# Approximate values from a learned model for real and hypothetical materials

crystal & space group & case & theory & remark & result \\
\hline
rhombohedral ordered IrSb1.5As1.5 & R-3, no. 148 & - & ML-r2SCAN+rVV10 & - & m_h* 0.142 m0 \\
MgSnP2 & I-42d & Mg vacancy, in the growth that favours it most & ML-r2SCAN with HSE06 band edges & further charges may be stable & defect formation energy at mid-gap 2.46 eV \\
P-6m2 NbN(10-10) on Fm-3m NaI(100) & - & - & ML-r2SCAN+rVV10 with HSE06 band edges & this method failed a lab check & Schottky barrier Φ_n 3.79 eV \\
trigonal Cd2Cu2Sr3As4 & P-3m1, no. 164 & neutral V_Cd, μ_Cd at the Cd-rich limit & ML-DFT-r2SCAN & - & formation energy 0.56 eV \\
Rb2SrTe5 & I4/mcm & - & ML-r2SCAN+rVV10 & - & effective mass of electrons 0.41 m0 \\
amorphous Si0.55Y0.26Ta0.19O1.96 & - & - & ML-DFT-HSE06 & a learned potential made the glass & predicted bandgap with tail states 5.28 eV \\
tetragonal AgBSiS4 & I-4, no. 82 & at 300 kelvin & ML-DFT-r2SCAN & - & isotopically pure κ_ph 3.2 W/mK \\
orthorhombic GaBiO3(110) & Pnma, no. 62 & from the bulk band edges & ML-DFT-HSE06 & - & valence band maximum below the vacuum level 6.36 eV \\